Sr4CrFeBr2O6 (C2/c) by ML-DFT (r2SCAN) => m_e* 22.5 m_e
diphosphorus pentoxide (Pnma, No. 62) by ML-r2SCAN+U => clamped-ion dielectric permittivity ε(∞) 2.57